ordered Mg0.5Cd0.5O (space group R-3m) was studied in ML-HSEsol (remark: without LO-TO splitting), where its highest optical phonon frequency at Γ equals 540 cm^-1.
Within ML-r²SCAN, W3Ba6O14 (space group P3) (remark: without LO-TO splitting) is found to have a highest optical phonon frequency at Γ of 841 cm^-1.
Within ML-r²SCAN, Sc6Ca4Ba2O15 (space group P1) (remark: without LO-TO splitting) is found to have a highest optical phonon frequency at Γ of 696 cm^-1.
Within ML-r²SCAN, Cu2BaP2 (space group P4/mmm) (remark: without LO-TO splitting) is found to have a highest optical phonon frequency at Γ of 320 cm^-1.
ReK3O5 (space group P-1) was studied in ML-r²SCAN (remark: without LO-TO splitting), where its highest optical phonon frequency at Γ equals 898 cm^-1.
KCsAsP2 (space group Fmmm) was studied in ML-r2SCAN+rVV10 (remark: without LO-TO splitting), where its highest optical phonon frequency at Γ equals 462 cm^-1.
Within ML-r²SCAN, AlBa3N3 (space group C2/m) (remark: without LO-TO splitting) is found to have a highest optical phonon frequency at Γ of 630 cm^-1.
Within ML-r²SCAN, Ga7Zn2Si3Se11 (space group R3m) (remark: without LO-TO splitting) is found to have a highest optical phonon frequency at Γ of 439 cm^-1.